ML estimates for real and hypothetical materials (not calculations):

formula	space group	system	theory	remark	result
PtGe2 on H-terminated diamond(001)	-	-	ML-r²SCAN with HSE06 band edges	this method failed a lab check	electron barrier 4.9 eV
Te57Sb21As12S10 glass	-	-	an ML model of a learned potential	-	density 5.6 g/cm³
2L-AlGeTe	-	-	ML-r²SCAN+rVV10	this method failed a lab check	work of separation 0.24 J/m²
CaTi2Mn2Ni2Ir13	Pmmm, no. 47	-	ML-r2SCAN	-	shear modulus 131 GPa
crystalline WZrC2 on an a-HfO2 substrate	-	-	ML-r2SCAN	a learned potential made the glass	unrelaxed work of separation 1.9 J/m²
BiGaO3	R3c, no. 161	-	ML-HSE06	-	energy of formation -1.5 eV/atom
Te(10-10)/LaOCl(001) interface	-	-	ML-r²SCAN+rVV10	this method failed a lab check	work of separation 0.2 J/m²
crystalline Ti3Lu on an a-ZrO2 substrate	-	-	ML-r2SCAN	a learned potential made the glass; this method failed a lab check	effective work function 3.5 eV
K2S3(010)/La2GeI2(0001) interface, lattice match 2	-	-	ML-r²SCAN+rVV10 with HSE06 band edges	-	valence offset (film less substrate) 0.0 eV
CuS deposited on Si(001), with segregated Ge	-	-	ML-r2SCAN	-	interface energy 0.3 J/m²
Mg3Be2O2As2	R-3m, no. 166	-	ML-HSE06	-	predicted band gap 2.0 eV
InPbBr3	Pnma, no. 62	-	ML-r²SCAN+rVV10	-	bulk modulus 19 GPa
Na(110) on HfC(110) (rock salt structure)	-	-	ML-r²SCAN+rVV10	this method failed a lab check	work of separation 1.8 J/m²
VS3	I212121, no. 24	H interstitial	ML-HSE06	further charges may be stable	transition level above valence band (+1/0) 0.4 eV
Th2Zn3	Pnma, no. 62	(102)-oriented surface	ML-r2SCAN	-	surface energy 1.3 J/m2
arsenic(III) telluride	C2/m, no. 12	O-on-As substitution	ML-HSE06	further charges may be stable	transition level above valence band (0/-1) 0.2 eV
Zr6Pt2Au	P-3	-	ML-r2SCAN	-	bulk modulus 135 GPa
K3SiSn3H	P21/c, no. 14	-	ML-r2SCAN	-	hole mass 1.2 m_e
CaY3Al6Cu14	P2/m, no. 10	-	ML-r2SCAN	-	shear modulus 55 GPa
triclinic HfZrO4(101) [baddeleyite (-101)]/Na3As(0001) interface, lattice match 3	-	-	ML-r²SCAN+rVV10	this method failed a lab check	work of separation 1.0 J/m²
CuAuS	Fddd, no. 70	(012)-oriented surface	ML-r²SCAN+rVV10	-	surface energy 0.5 J/m2
ZrCoPt	Pnma	-	ML-r2SCAN	-	bulk modulus 170 GPa
MgHf3Zr2N6	C2/m, no. 12	(20-1)-oriented surface	ML-LDA	-	surface energy 1.9 J/m2
PtHgSb	F-43m, no. 216	(331)-oriented surface	an ML model of the study of adsorption in HSE06+D4 (starting from r²SCAN's structures)	-	adsorption energy of H by HSE06+D4 -0.2 eV
In4FeRh	I4/mcm, no. 140	(100)-oriented surface	ML-r2SCAN	-	work function 4.1 eV
Gd2W2O7	I41/a, no. 88	-	ML-PBEsol+U	-	electronic permittivity 6.9
Pt2GeAsSe2	P21, no. 4	-	ML-r2SCAN	-	predicted band gap 0.0 eV
LaSnF7	P21/c, no. 14	-	ML-r2SCAN	without LO-TO splitting	top optical phonon 621 cm-1
ZnCoP2O7	C2, no. 5	(010)-oriented surface, from the bulk band edges	ML-r2SCAN	-	ionization energy 6.7 eV
CaNiPoO4	Pnma, no. 62	temperature: 300 K	ML-r²SCAN+U	-	isotopically pure lattice thermal conductivity 4 W/(m K)
LaPb3(100)/GdGaO3(110) interface	-	-	ML-r²SCAN+rVV10	this method failed a lab check	work of separation 1.6 J/m²
Sr4Ca2Lu5MoO18	Pmn21	-	ML-r2SCAN	-	energy of formation -3.2 eV/atom